# Neural-network predictions for real and hypothetical materials

ML-HSE06 run on (10-11) MnCr2TeO6 surface (R-3, no. 148), from the bulk band edges finished: ionization energy = 6.21 eV
ML-HSE06 run on (011) ordered CdTe0.5S0.5 surface (Pccm, no. 49), from the bulk band edges finished: ionization energy = 5.97 eV